None of the values below was calculated or measured; each is a machine-learned estimate of what the named method would yield. Some random noise has been added.

The short answer is that the surrogate HSE06 pairwise binding energy for the Ag_Hf substitutional defect in the first coordination shell of interstitial B in HfO2 (P21/c) (remark: all defects neutral) is 6.19 eV.
Method: surrogate HSE06; property: neutral-pair binding energy (positive when the pair is more stable than its separate neutral parts); structure: the 1NN complex of an interstitial vanadium atom with the C-on-O substitution in CeO2; value: about 3.51 eV.
The surrogate HSE06 number for the pair binding strength (energy by which the neutral pair lies below its separate neutral constituents) of Zr occupying one Hf site next to the Pd_i defect in polar orthorhombic HfO2 is 0.97 eV.
Checked the surrogate HSE06 pair binding energy for Br at a site normally held by P and interstitial Hf on neighbouring sites in zinc-blende GaP (remark: all defects neutral) and got about -0.1 eV.
According to surrogate HSE06, the neutral-state binding energy for a defect pair in zinc-blende BAs with interstitial Ta next to Te occupying one As site equals 0.3 eV.
The neutral-pair binding energy (positive when the pair is more stable than its separate neutral parts) that surrogate HSE06 assigns to interstitial Al and S substituting for O side by side in monoclinic ZrO2 is -0.3 eV.
The entry for a defect pair in SnO2 (P42/mnm) with an interstitial Ru atom next to Ti on the Sn sublattice records the surrogate HSE06 binding energy (separated minus paired, all defects neutral) as 1.5 eV.
Result for the first-neighbour pair formed by a single Zn vacancy and Ag substituting for Zn in zinc-blende ZnSe, surrogate HSE06 level, binding energy (neutral pair relative to its separate neutral parts, positive if bound): 0.1 eV.
System: a complex of the Te_O substitutional defect and W at a site normally held by Si at nearest-neighbour separation in Si2N2O; functional: surrogate HSE06; complex binding energy (sum of the two neutral formation energies minus that of the neutral pair): 1.38 eV.
Evaluating the binding energy (cost of moving the two defects far apart, all species neutral) for Pd occupying one Ga site as a nearest neighbour of interstitial N in wurtzite GaN with surrogate HSE06 gives 2.0 eV.
If you need the binding energy (cost of moving the two defects far apart, all species neutral) for Mg occupying one Zn site with O at a site normally held by Te as its nearest neighbour in zinc-blende ZnTe, surrogate HSE06 gives 1.04 eV.
Checked the surrogate HSE06 defect-pair binding energy (all species neutral, positive for attraction) for a vacancy on the Si sublattice as a nearest neighbour of one Ru atom in an interstitial position in Si2N2O and got 10.1 eV.
With the surrogate HSE06 functional, the pairing energy (isolated neutral defects minus neutral pair, positive if bound) for interstitial H in the first coordination shell of a single Cr interstitial in wurtzite GaN works out to about 1.8 eV.
As for a single Fe atom replacing In and Mn at a site normally held by Ga on neighbouring sites in In0.5Ga0.5As, with In and Ga in alternate (001) planes (the real alloy is mostly random), the pair binding energy (neutral charge states, negative if unbound) with surrogate HSE06 comes out at -0.09 eV.
The value we adopt for the surrogate HSE06 binding energy of the nearest-neighbour configuration of substitutional Sr on the Si site and the Si monovacancy in ZrSiO4 (I41/amd) (remark: all defects neutral) is 1.82 eV.
